At the ML-r2SCAN level, Li2PtSn in #63 shows a formation energy of -0.63 eV/atom.
According to ML-r2SCAN+rVV10, SnWO3 in R-3 has a formation energy of -1.80 eV/atom.
According to ML-r2SCAN, Si2SbIn in #63 has a formation energy of 0.07 eV/atom.
At the ML-r2SCAN+rVV10 level, Al2Ga2PdPtSe8 in P-1 shows a formation energy of -0.69 eV/atom.
According to ML-r2SCAN, SrCu2Al9 in #141 has a formation energy of -0.14 eV/atom.
At the ML-PBEsol level, SrAg4Sb2 in #166 shows a formation energy of -0.29 eV/atom.
At the ML-r2SCAN+rVV10 level, Ca16LuFe31O64 in #8 shows a formation energy of -2.24 eV/atom.
At the ML-PBEsol level, Zr3InN in Pm-3m shows a formation energy of -0.92 eV/atom.